MgCdSeTe (No. 156), (10$\bar{1}$1)-oriented surface; ML-DFT-r2SCAN; ionization potential: 5.71 eV